Estimates for ideal, clean interfaces

P-3m1 BaMg2P2(0001) on Cmcm CsCuO(110) / surrogate r²SCAN+rVV10 / W_sep: 0.45 J m-2
tetragonal niobium phosphide (101) on top of orthorhombic Ag3Sn(001) / surrogate r²SCAN+rVV10 / W_sep: 2.05 J m-2